Machine-learning estimates for known or invented materials.

crystal & symmetry & case & method & remark & result \\
\hline
glassy Zn$_{0.82}$Si$_{0.11}$In$_{0.07}$O$_{1.15}$ & - & - & ML-r2SCAN+rVV10 & a learned potential made the glass & density 5.2 g/cc \\
Be2GeB2O7 & Imm2 & (100) surface & ML-r²SCAN & - & surface energy 1.0 J m-2 \\
amorphous Si56S37Ti7 oxide & - & - & ML-r2SCAN with HSE06's shift & a learned potential made the glass; this method failed a lab check & predicted Tauc bandgap E$_g$ 4.5 eV \\
Ga1 Mn1 Pd1 & #62 & Ga–Pd antisite pair, charge: 0 & ML-r²SCAN & - & antisite pair formation energy (nearby sites) 0.9 eV \\
I4/mmm WSi2(001) on Ima2 Sr2In2O5(100) & - & - & ML-r2SCAN+rVV10 with HSE06 band edges & this method failed a lab check & n-SBH 0.5 eV \\
Al1 As8 B7 & #216 & Al–B antisite pair, charge: 0 & ML-r²SCAN & - & antisite pair formation energy (nearby sites) 1.4 eV \\
F5 K2 Nb1 O2 & #63 & - & ML-r²SCAN & - & high-frequency relative permittivity 2.2 \\
O12 Pb2 Ti1 Zr3 & #162 & - & ML-HSE06 with spin-orbit coupling where it matters & - & effective mass of electrons 0.6 m_e \\
Ta$_3$B$_4$ on 3C-SiC (110) & - & - & ML-r²SCAN & - & interfacial energy 2.6 J m-2 \\
B1 Bi6 & #1 & - & ML-r²SCAN & - & predicted E$_{gap}$ 0.0 eV \\
tantalum disilicide (10$\bar{1}$1)/osmium (0001) interface & - & - & ML-r2SCAN+rVV10 & this method failed a lab check & separation work 4.5 J m-2 \\
Cs6 Ga1 In1 Sb4(011) & #11 & from the bulk band edges & ML-HSE06 & - & ionisation energy 2.8 eV \\
potassium niobate/Ba$_{0.5}$Sr$_{0.5}$Hf$_{0.25}$Sn$_{0.75}$O$_3$ on NaTaO$_3$(001) & - & - & an ML model of a dielectric-dependent hybrid + SOC & this method failed a lab check & E$_v$(first layer) - E$_v$(second layer) 0.4 eV \\
glassy Hf$_{0.8}$Ti$_{0.18}$Zr$_{0.02}$O$_2$ & - & - & ML-r²SCAN & a learned potential made the glass & zero-frequency dielectric constant 21 \\
B-ended aluminum diboride (10$\bar{1}$4)/potassium (110) interface & - & - & ML-r2SCAN+rVV10 & this method failed a lab check & separation work 1.2 J m-2 \\
aluminum antimonide/InAs$_{0.875}$P$_{0.125}$ on InP(001) & - & - & ML-HSE06 + SOC & this method failed a lab check & E$_v$(first layer) - E$_v$(second layer) 0.4 eV \\
CuB2O4 & Pbcn & (001) surface, from the bulk band edges & ML-HSE06 & - & ionisation energy 8.0 eV \\
Au2 Hf1 Rh2 W1 & #31 & - & ML-r2SCAN+rVV10 & - & modulus of rigidity (G) 73 GPa \\
LaHfSbO6 & P2/c & - & ML-r2SCAN+rVV10 & - & effective mass of electrons 0.7 m_e \\
B3 Re1(10$\bar{1}$1) & #194 & - & ML-r²SCAN & - & surface energy 2.7 J m-2 \\
Pm-3m CsPbF3(100) on Pbcn Rh2S3(100) & - & - & ML-r2SCAN+rVV10 with HSE06 band edges & - & E$_v$(film) - E$_v$(substrate) -0.4 eV \\
Ti2Mn18Hg3Cd & P4mm & (001) surface & ML-r²SCAN & - & surface energy 0.7 J m-2 \\
TiRu on zinc sulfide (001) & - & - & ML-r²SCAN & - & interfacial energy 0.9 J m-2 \\
In$_{0.3125}$Al$_{0.6875}$As$_{0.5}$Sb$_{0.5}$/In$_{0.625}$Al$_{0.375}$Sb on GaSb(001) & - & - & ML-HSE06 + SOC & this method failed a lab check & E$_v$(first layer) - E$_v$(second layer) -0.6 eV \\